Estimated by a model fitted to DFT

## cubic LaSn3(100)/cubic TiN(100)
ML-r²SCAN+rVV10 results
work of separation W_sep: 1.15 J/m²

## BaO(110) with a Pt3Sn(111) overlayer
ML-r²SCAN+rVV10 results
remark: this method failed a lab check: a work of adhesion's change between two substrates
work of separation W_sep: 1.2 J/m²

## Im-3m W(100) on Fm-3m Mg2Si(111)
ML-r²SCAN+rVV10 results
remark: this method failed a lab check: work of separation
work of separation W_sep: 3.23 J/m²

## monoclinic Nb6C5(021)/hexagonal Hf(0001)
ML-r²SCAN+rVV10 results
work of separation W_sep: 4.69 J/m²

## cubic LaSb(100)/tetragonal PbClF(001)
ML-r²SCAN+rVV10 results
remark: this method failed a lab check: work of separation
work of separation W_sep: 0.3 J/m²

## A15 W(111)/trigonal PtS2(0001)
ML-r²SCAN+rVV10 results
remark: this method failed a lab check: work of separation
work of separation W_sep: 2.83 J/m²

## trigonal HfS2(0001)/rhombohedral Bi2GeTe4(0001)
ML-r²SCAN+rVV10 results
work of separation W_sep: 0.22 J/m²

## trigonal Mg3Sb2(0001)/matlockite-type CaHBr(001)
ML-r²SCAN+rVV10 results
work of separation W_sep: 0.26 J/m²